These calculated values have been blurred a little, so none is exact

zinc blende CdTe, Cl at the Te position neighboring a vacancy on the Te sublattice
functional: approximate HSE06
remark: the host may rearrange around Cl_Te–v_Te(+1)
pairing energy for (Cl_Te-V_Te)^+1 from Cl_Te^+1 + V_Te^0 (energy cost of separating the pair): 0.64 eV